Output of a DFT surrogate for known or invented materials (not simulated directly).

Crystal & Symmetry & Theory & Result \\
\hline
Sn$_{2}$AuCa$_{5}$ & I4/mcm, #140 & ML-r2SCAN meta-GGA & unscreened plasma energy of free electrons 1.9 eV \\
PdCu$_{5}$Al$_{7}$Sm$_{2}$ & R3, #146 & ML-r2SCAN meta-GGA & least unscreened plasma energy over polarisations 3.5 eV \\
S$_{3}$C$_{2}$ & P$\bar{3}$m1, #164 & ML-r2SCAN meta-GGA & density 2.0 g/cm³ \\
IrSr$_{3}$N$_{3}$ & Cmcm, #63 & ML-r2SCAN meta-GGA & widest phonon gap 190 cm-1 \\
GaZr$_{3}$C$_{2}$ & P6$_{3}$/mmc, #194 & ML-r2SCAN meta-GGA & Poisson ratio 0.21 \\
Zn$_{2}$MnMg & P4/mmm, #123 & ML-r2SCAN meta-GGA & least unscreened plasma energy over polarisations 4.9 eV \\
SrSc$_{5}$ & P4/mmm, #123 & ML-r2SCAN meta-GGA & longitudinal sound speed 4.9 km/s \\
Co$_{3}$NiO$_{8}$(10$\bar{1}$1) surface & R$\bar{3}$m, #166 & ML-r²SCAN+U & predicted gap at face 0.7 eV \\
ordered AgIn$_{0.5}$Al$_{0.5}$Se$_{2}$ & I$\bar{4}$, #82 & ML-r2SCAN meta-GGA & r2SCAN gap without the coupling 1.1 eV \\
Nb8Ir & I4/mmm & ML-r2SCAN meta-GGA & highest plasma frequency 6.5 eV \\
MnCo$_{4}$Se$_{8}$ & C2/m, #12 & ML-r2SCAN meta-GGA & magnon bandwidth 56 meV \\
beryllium sulfide (BeS) & F$\bar{4}$3m, #216 & ML-r²SCAN+rVV10 & cohesive energy 4.7 eV/atom \\
Mn$_{8}$Ca$_{6}$Sr$_{2}$O$_{23}$ & Pmm2, #25 & ML-r²SCAN+U & spin polarisation of current 97 % \\
Pt$_{7}$Rh$_{16}$Sc & Cm, #8 & ML-r2SCAN meta-GGA & elastic constant (C66) 147 GPa \\
Pt$_{4}$Co$_{9}$Fe$_{6}$Mn$_{5}$Y$_{6}$ & Pmma, #51 & ML-r2SCAN meta-GGA & plasmonic quality −ε1/ε2 at 633 nm 0.1 \\
ScLaSb$_{2}$ & Pmmn, #59 & ML-r²SCAN+rVV10 & sunlight absorbed by an opaque piece 57 % \\